# Approximate values from a learned model for real and hypothetical materials (not simulated directly)

Formula & Functional & Remark & Valence offset (film less substrate) [eV] \\
\hline
Aea2 Si2CN4(100) on P63mc ZnO(10-10) & ML-r2SCAN+rVV10 with HSE06 band edges & - & 0.22 \\
P4/nmm PrOCl(001) on P-421m BaSe3(100) & ML-r2SCAN+rVV10 with HSE06 band edges & 4f levels left out & -2.03 \\
cubic SrF₂ (111)/cubic RuSe₂ (100) stack & ML-r2SCAN+rVV10 with HSE06 band edges & - & -4.25 \\
orthorhombic GeAsSe (001)/tetragonal ZnAl₂Se₄ (100) stack & ML-r2SCAN+rVV10 with HSE06 band edges & - & 1.39 \\